Wherever a method is named below, the value is a machine-learned estimate of what it would give, not a calculation or measurement. Some random noise has been added.

Evaluating the binding energy (drop in energy from two distant neutral defects to one neutral pair) for Cd on the Si sublattice immediately neighbouring interstitial Ag in Si3N4 (P63/m) with ML-predicted HSE06 gives 4.73 eV.
The value we adopt for the ML-predicted HSE06 pairing energy (isolated neutral defects minus neutral pair, positive if bound) of Cl on a host lattice site paired with a single Li interstitial at nearest-neighbour distance in germanium is 1.2 eV.
System: the Ir(111)/CaWO4(001) (scheelite structure) interface after the addition of a sheet density of 6.1e14 H atoms per cm² (remark: this method failed a lab check: a work of adhesion's change between two substrates); functional: ML-predicted r2SCAN+rVV10; interfacial work of separation (both surfaces relaxed, impurity retained by the one that binds it more strongly): 0.5 J/m2.
In the ML-predicted r2SCAN description of the Ru(0001)/LaAlO3(10-10) (rhombohedral perovskite structure) interface with S at an areal density of 14.3 nm^-2 (remark: not checked against measurements), the relaxed separation work is 0.2 J/m2.
In the case of lithium metasilicate-type Li2SiO3(100) coated with Cu(111), with B at 6.7 atoms per nm² at the boundary (remark: not checked against measurements), the relaxed work of separation (impurity left on the energetically preferred surface) from ML-predicted r2SCAN is 0.7 J/m2.
With ML-predicted HSE06, the pair binding energy for the Zr adatom directly beside one Se atom in place of a host S atom in monolayer WS2 (remark: all defects neutral) is 0.4 eV.
Next is Al3Sc(111) on SiC(11-20) (4H structure) with 4.7e14 atoms/cm² of B trapped beneath the film (remark: this method failed its lab check), where ML-predicted r2SCAN+rVV10 puts the relaxed separation work (lower of the values for leaving the impurity on the film or on the substrate) at about 2.91 J/m2.
